Estimates, from a fitted model

# ML-estimated volume per atom [Å³]; ML-estimated shear modulus μ [GPa]
NaP2H3C2O3: 12.5 9.9
Tb2BaO4: 15.9 61
CuK2HS4: 23 10.6
BaTi4Cu3O12: 10.6 95
BaAs(SiO3)2: 14.3 35.3
Na2H2SeO5 (#4): 12.4 14.7
ZnBa: 35 12.9
Rb2Ti2Si3HgO12: 13.6 50
MnH4Au3S6N: 17.7 11.4
MgPH5Ge6O3: 15.8 18.4
In7B4: 17.6 31.7
Er2K3Br9 (#167): 34 7.8
Sn3C2 (P-4c2): 18.8 60
TbAgSb: 24 36.9
LaMnCrPb3O8: 14.1 45.1
YbPdSn: 22 32.1